{"compound": "CdTe/Cd0.5625Mg0.4375Te on ZnTe(001)", "method": "ML-HSE06 + spin-orbit coupling", "remark": "this method failed a lab check", "band offset CBM(second layer) − CBM(first layer) [eV]": 0.4}
{"compound": "junction between Hg₀.₃₁₂₅Zn₀.₆₈₇₅S₀.₇₅Se₀.₂₅ and GaAs, coherently strained to (110)-oriented MgS₀.₆₈₇₅Se₀.₃₁₂₅", "method": "ML-HSE06 + spin-orbit coupling", "remark": "this method failed a lab check", "band offset CBM(second layer) − CBM(first layer) [eV]": 0.4}
{"compound": "junction between InAs and In₀.₃₁₂₅Al₀.₅₆₂₅Ga₀.₁₂₅Sb, coherently strained to (001)-oriented GaSb", "method": "ML-HSE06 + spin-orbit coupling", "remark": "this method failed a lab check", "band offset CBM(second layer) − CBM(first layer) [eV]": 1.4}
{"compound": "Zn0.4375Cd0.5625Se/Hg0.3125Cd0.6875S0.875Se0.125 on In0.375Ga0.625As(001)", "method": "ML-HSE06 + spin-orbit coupling", "remark": "this method failed a lab check", "band offset CBM(second layer) − CBM(first layer) [eV]": -0.6}
{"compound": "junction between In₀.₅Al₀.₁₂₅Ga₀.₃₇₅As and InₓGa₁₋ₓAs (x = 0.625), coherently strained to (001)-oriented InP", "method": "ML-HSE06 + spin-orbit coupling", "remark": "this method failed a lab check", "band offset CBM(second layer) − CBM(first layer) [eV]": -0.2}
{"compound": "junction between In₀.₃₁₂₅Al₀.₅Ga₀.₁₈₇₅As₀.₀₆₂₅P₀.₉₃₇₅ and AlP, coherently strained to (001)-oriented GaAs", "method": "ML-HSE06 + spin-orbit coupling", "remark": "this method failed a lab check", "band offset CBM(second layer) − CBM(first layer) [eV]": -0.4}
{"compound": "InAs0.8125Sb0.1875/AlAs0.6875Sb0.3125 on InP(110)", "method": "ML-HSE06 + spin-orbit coupling", "remark": "this method failed a lab check", "band offset CBM(second layer) − CBM(first layer) [eV]": 0.9}
{"compound": "junction between ZnₓCd₁₋ₓSe (x = 0.1875) and ZnₓMg₁₋ₓTe (x = 0.5625), coherently strained to (001)-oriented InP", "method": "ML-HSE06 + spin-orbit coupling", "remark": "this method failed a lab check", "band offset CBM(second layer) − CBM(first layer) [eV]": 1.4}
{"compound": "junction between InAs₁₋ₓSbₓ (x = 0.25) and InAs₁₋ₓPₓ (x = 0.1875), coherently strained to (001)-oriented InAs", "method": "ML-HSE06 + spin-orbit coupling", "remark": "this method failed a lab check", "band offset CBM(second layer) − CBM(first layer) [eV]": 0.0}
{"compound": "junction between In₀.₁₈₇₅Al₀.₆₂₅Ga₀.₁₈₇₅As and In₀.₅Ga₀.₅As₀.₈₁₂₅P₀.₁₈₇₅, coherently strained to (001)-oriented InP", "method": "ML-HSE06 + spin-orbit coupling", "remark": "this method failed a lab check", "band offset CBM(second layer) − CBM(first layer) [eV]": -0.6}
{"compound": "In0.5625Ga0.4375As/Hg0.1875Mg0.8125Se on Ge(110)", "method": "ML-HSE06 + spin-orbit coupling", "remark": "this method failed a lab check", "band offset CBM(second layer) − CBM(first layer) [eV]": 0.3}
{"compound": "junction between GaP₁₋ₓSbₓ (x = 0.5625) and CdₓMg₁₋ₓS (x = 0.5625), coherently strained to (001)-oriented GaAs", "method": "ML-HSE06 + spin-orbit coupling", "remark": "this method failed a lab check", "band offset CBM(second layer) − CBM(first layer) [eV]": -0.4}